Machine-learning estimates, not calculations

Crystal & Functional & Remark & Result \\
\hline
Bi(0001) on a Ti-terminated Ti₂GaC(0001) substrate & surrogate r²SCAN+rVV10 & this method has passed no lab check, and failed one on pairs that react & separation work 2.2 J m-2 \\
TbTe(100)/TaNi₂(112) & surrogate r²SCAN+rVV10 & - & ideal work of separation (W_sep) 2.47 J m-2 \\